cesium strontium fluoride (Cs2SrF4) (I4/mmm)
functional: ML-DFT (r2SCAN)
hole effective mass: 5.4 mₑ

CsBOF2 (P2_1/c)
functional: ML-DFT (r2SCAN)
hole effective mass: 25.5 mₑ

BaSnRuO6 (P-31c)
functional: ML-DFT (r2SCAN)
hole effective mass: 4.9 mₑ

CsAg2PSe3S (Ama2)
functional: ML-r2SCAN+rVV10
hole effective mass: 0.77 mₑ

Sm2HfO4Te (Pbcm)
functional: ML-DFT (r2SCAN)
hole effective mass: 0.59 mₑ

magnesium manganese tin oxide (Mg2MnSnO6) (R3)
functional: ML-DFT (r2SCAN)
hole effective mass: 4.3 mₑ

Mg2VN3 (Cmc21)
functional: ML-DFT (r2SCAN)
hole effective mass: 1.65 mₑ

RaScO2F (P4mm)
functional: ML-r2SCAN+rVV10
hole effective mass: 1.77 mₑ